Pm-3m LuMg(110) on I4mm BaSrTi2O6(110) [perovskite (100)] by ML-r²SCAN+rVV10 (remark: this method failed a lab check) → work of separation 2.85 J/m²
junction between In0.25Al0.75As and In0.375Al0.5Ga0.125As, coherently strained to (001)-oriented GaAs by ML-HSE06+SOC (remark: this method failed a lab check) → electron barrier from the first layer into the second -0.05 eV
Cmcm NiB(010) on Pbam Bi2Al4O9(001) by ML-r²SCAN+rVV10 with HSE06 band edges (remark: this method failed a lab check) → electron barrier 1.90 eV
LiScPd2O4 in Fmm2, no. 42 by ML-HSE06 → electronic permittivity 5.98